Predictions of a model fitted to DFT for known or invented materials

With ML-r2SCAN, we obtain for Cs2NaGdGaF5 (space group #42) a magnetization M of 0.509 μB/atom.

With ML-r2SCAN+U, we obtain for MnAlO(AsO4) (space group #14) a spacing between the uppermost valence band and the next one of like spin of 0.001 eV.

Calculations on HgZnP2O7 (space group #2) (300 K) with ML-r2SCAN+U yield a LTC along the c-axis of 1.70 W/(m K).

Calculations on TiAgAuPd (space group #216) with ML-r2SCAN yield a reflectivity at the bottom of the spectral dip of 42.9 %.

Calculations on pyrochlore Sm2Ge2O7 with ML-r2SCAN (remark: 4f levels left out) yield an estimated derivative of the band gap with respect to ln V of -10.83 eV.

With ML-r2SCAN, we obtain for Ba3Ca12Y (space group I-43m) an average acoustic velocity of 2.08 km/s.

With ML-r2SCAN, we obtain for DyRhB4 (space group #55) an optical absorption per unit volume of a small spherical particle in water between 400 and 700 nm of 12.7 μm²/μm³.

Calculations on C14H15BrN2O (space group #4) with ML-r2SCAN+rVV10 shifted to the HSE06 gap yield a photon energy at which the direct absorption coefficient reaches 10 μm⁻¹ of 4.69 eV.

Calculations on YCoH14N9O16 (space group #14) with ML-r2SCAN+rVV10 yield a conduction-band effective mass along c of 9.0 m₀.

Calculations on Sr2RuSi6 (space group #164) with ML-r2SCAN yield an optical absorption per unit volume of a small spherical particle in water between 700 and 1350 nm of 5.25 μm²/μm³.

With ML-r2SCAN+U and HSE06, we obtain for ZnFe2VO6 (space group P1) a maximum shear piezoelectric response d_shear of 32.2 pC/N.

With ML-r2SCAN+rVV10, we obtain for Ga4SnAs2Se (space group #121) (300 K) a phonon frequency below which 90% of the heat is carried of 101 1/cm.